Machine-learning estimates, not calculations

3C-SiC, vacancy-mediated Li_Si (V_Si partner) in the -2 charge state
functional: ML-predicted HSE06
migration barrier: 4.03 eV

Al2O3, +1 state of Br on O moving with a neighbouring V_O, θ-phase
functional: surrogate HSE06
diffusion barrier: 4.34 eV

monoclinic HfO2, N_i interstitial beside an extra, interstitial N atom
functional: estimated HSE06
remark: shallow levels aren't counted
transition level above valence band (+2/0): 2.35 eV

α-quartz SiO2, complex of arsenic on the silicon site and a copper interstitial
functional: ML-estimated HSE06
Fermi-level-dependent binding energy at the valence band's top: -2.2 eV

wurtzite AlN, nearest-neighbor pair of tungsten on the aluminum site and substitutional boron on the aluminum sublattice
functional: estimated HSE06
charge-conserving binding energy for B_Al(0) + W_Al(+3) → B_Al–W_Al(+3): 0.35 eV

alpha-GaN, Na_Ga-Si_Ga pair
functional: ML-HSE06
binding energy (positive if they attract) (between neutral defects): 3.44 eV

beta-Ga2O3 [C2/m], C on Ga's site next to Zn on Ga's site
functional: ML-HSE06
defect-pair binding energy for C_Ga(+1) + Zn_Ga(0) → C_Ga–Zn_Ga(+1): 0.84 eV

bulk 2H-MoS2, Li on Mo's site next to interstitial H
functional: ML-estimated HSE06
remark: shallow levels aren't counted
ε(-1/-2) above the valence band maximum: 0.65 eV

Si-I, Ca_Si-P_Si complex
functional: estimated HSE06
binding energy associated with Ca_Si(-2) + P_Si(+1) → Ca_Si–P_Si(-1): 1.51 eV